{"compound": "BaSnV2O7", "space_group": "Pc", "method": "ML-r2SCAN", "ε_elec from r2SCAN": 4.08}
{"compound": "La2O3 (lanthanum oxide)", "space_group": "No. 63", "method": "ML-r2SCAN", "ε_elec from r2SCAN": 4.43}
{"compound": "K2Se2O4", "space_group": "No. 14", "method": "ML-HSE06", "ε_inf": 2.75}
{"compound": "BaReF6", "space_group": "No. 166", "method": "ML-HSE06", "ε_inf": 2.43}
{"compound": "LaY15O24", "space_group": "C2", "method": "ML-r2SCAN and HSE06", "ε_inf": 3.58}
{"compound": "PuCl3 (plutonium trichloride)", "space_group": "No. 176", "method": "ML-HSE06", "ε_inf": 3.82}
{"compound": "BaSrCu2S2F2", "space_group": "No. 99", "method": "ML-HSE06", "ε_inf": 4.63}
{"compound": "Ba2Mn3AgP4O18", "space_group": "No. 82", "method": "ML-HSE06", "ε_inf": 3.38}
{"compound": "BiYSe3", "space_group": "No. 62", "method": "ML-r2SCAN", "ε_elec from r2SCAN": 9.8}
{"compound": "KCdBr3", "space_group": "R-3", "method": "ML-HSE06", "ε_inf": 3.12}
{"compound": "LiMgAs", "space_group": "F-43m", "method": "ML-HSE06", "ε_inf": 6.91}
{"compound": "ZrSe2IBr", "space_group": "No. 2", "method": "ML-HSE06", "ε_inf": 5.76}
{"compound": "AgFeO3", "space_group": "No. 62", "method": "ML-r2SCAN+U", "ε_inf": 14.2}
{"compound": "Na3RhH4", "space_group": "No. 63", "method": "ML-r2SCAN", "ε_inf": 6.61}
{"compound": "LaYB2S6", "space_group": "No. 1", "method": "ML-r2SCAN", "ε_inf": 6.06}
{"compound": "CuAl5Se8", "space_group": "No. 216", "method": "ML-r2SCAN", "ε_elec from r2SCAN": 7.43}